Q: What does ML-r2SCAN+rVV10 with HSE06 band edges give for Ru(0001) on Ta2O5(111) (B-type pentoxide structure)?
A: The n-SBH is 1.25 eV.

Q: What does ML-r2SCAN+rVV10 with HSE06 band edges give for the matlockite-type BiOCl(001)–Tl(0001) interface?
A: The n-SBH is -0.22 eV.

Task: estimate the ML-r2SCAN+rVV10 with HSE06 band edges result for Re(0001) on LiNbO3(11−20) (lithium niobate structure).
Answer: n-SBH 1.09 eV

Task: estimate the ML-r2SCAN+rVV10 with HSE06 band edges result for CuZn(110) on HfSiO4(100) (zircon structure).
Answer: n-SBH 2.55 eV